Estimates only: a machine-learned model predicted what each named method would give, and no value below is a calculation or measurement. Some random noise has been added.

Surrogate r2SCAN+rVV10 predicts the impurity-modified work of separation for Al(111) on TiSi-ended Mn5Si3-type Ti5Si3(0001) with Mn at a dose of 6.3e14 cm^-2 trapped beneath the film (remark: this method has passed no lab check, and failed one on pairs that react) to be 3.3 J/m2.
The value we adopt for the surrogate r2SCAN segregation energy (energy change on moving the dopant from inside the semiconductor to its most stable interface site) of the Cr interstitial sitting between the CaAl2 film and the Si(001) surface (remark: an idealized interface) is about -1.8 eV.
According to surrogate HSE06, the total binding energy (energy released on assembling the neutral cluster from isolated neutral defects) for a vacancy with two B and two Al on neighbouring lattice sites in germanium equals about 0.90 eV.
Method: surrogate HSE06; property: interstitial-to-cluster binding energy; structure: one N atom in an interstitial position held at a vacant site bordered by one Ga in substitutional positions in silicon (remark: all defects neutral); value: 4.5 eV.
